* NiGeTeO6 (#163): ML-r2SCAN+U formation energy -1.42 eV/atom
* H22PbC31O7 (#14): ML-r2SCAN+rVV10 formation energy -0.21 eV/atom
* Au3K5Cs2 (#36): ML-r2SCAN+rVV10 formation energy -0.15 eV/atom
* HfCu3Se5 (#190): ML-r2SCAN formation energy -0.56 eV/atom
* CrAs (#166): ML-r2SCAN formation energy -0.31 eV/atom
* Ti2InCu6IrOs (Pmm2): ML-r2SCAN formation energy -0.19 eV/atom
* Ni6CuFeTi4 (#123): ML-r2SCAN formation energy -0.31 eV/atom
* Mn3Co3Fe2 (Immm): ML-r2SCAN formation energy -0.09 eV/atom
* Cu3H6Ir4Pt2 (#156): ML-r2SCAN formation energy 0.05 eV/atom
* La2Pd4ZnGe3 (P-4m2): ML-r2SCAN formation energy -0.85 eV/atom
* SnNa2O3 (#15): ML-HSE06 formation energy -1.75 eV/atom
* Ba4Sb2SiS11 (#36): ML-r2SCAN+rVV10 formation energy -1.46 eV/atom